To the reader: each result here is what a machine-learned model estimates the named functional would give, not a calculation or measurement. Some random noise has been added.

[estimated r2SCAN] The work of separation (relaxed, with the impurity staying on whichever surface gives the lower energy) for the interface between La(111) and Ti<sub>2</sub>N(101) (anti-rutile structure) containing an amount of B equivalent to 0.44 ML (remark: not checked against measurements) is 2.5 J/m².
[estimated HSE06] The complex binding energy (neutral defects, energy cost of separating the pair) for a vacancy on the As sublattice complexed with Ca substituting for Al (V_{As}–Ca_{Al}) in zinc-blende AlAs is 3.0 eV.
Density functional theory with estimated r2SCAN+rVV10 puts the relaxed work of adhesion for the Cu(111)/HfO<sub>2</sub>(111) (baddeleyite structure) junction incorporating H at 10.3 atoms per nm² (remark: this method failed a lab check: a work of adhesion's change between two substrates) at 0.8 J/m².
Modelling Fe at an interstitial site at the boundary between SiGe(100) and a film of HfSi<sub>2</sub> (remark: an idealized interface) with estimated r2SCAN, one finds that the interface segregation energy (lowest-energy interface site minus semiconductor bulk site) is -2.8 eV.
The table lists the estimated HSE06 binding energy Eb (neutral pair from neutral constituents, energy cost of separating the pair) for the Br-Sb pair (Br_Ge–Sb_Si) in zincblende GeSi (ordered alloy structure) as 1.49 eV.
Estimated HSE06 predicts the complex binding energy (neutral defects, positive = bound) for Au on B's site next to Co on B's site in cubic BAs (F-43m) to be 0.5 eV.
Going by estimated r2SCAN+rVV10, the work of separation for Y(0001) in contact with MoB(112) (α-MoB structure) across an interface containing 5.2 Cr atoms per square nanometre (remark: this method has passed no lab check, and failed one on pairs that react) should be about 3.6 J/m².
The estimated r2SCAN functional places the segregation energy (best interface site versus semiconductor bulk, negative values favour pile-up) for a single H interstitial sitting between the Pd<sub>5</sub>In<sub>3</sub> film and the Si(111) surface (remark: an idealized interface) at -0.76 eV.
With estimated r2SCAN, the film-substrate work of separation (including relaxation, with the impurity remaining on the surface where it is more stable) for YVO<sub>4</sub>(100) (zircon structure) coated with Ir(001), with Cr at 0.67 monolayer coverage at the boundary (remark: not checked against measurements) is 1.5 J/m².
Entry for Au on B's site next to H on N's site in BN (F-43m): estimated HSE06 pairing energy (neutral pair from neutral constituents, energy cost of separating the pair) = 6.3 eV.
The binding energy (> 0 is attractive) for neutral defects obtained with estimated HSE06 for Al on Ge's site next to Re on Ge's site in diamond-cubic Ge (Fd-3m) is -0.3 eV.
What does estimated HSE06 give for the pair binding energy (neutral defects, positive means attraction) of Mn on Ge's site next to interstitial Al in diamond-cubic Ge (Fd-3m)? 2.8 eV.
For reference, the estimated r2SCAN+rVV10 relaxed adhesion energy (work per area to split the interface, minimized over which surface keeps the impurity) for the Ag(001)/ZnO(10-10) (wurtzite structure) boundary decorated with a sheet density of 1.1e15 H atoms per cm² (remark: this method failed a lab check: a work of adhesion's change between two substrates) is 0.8 J/m².
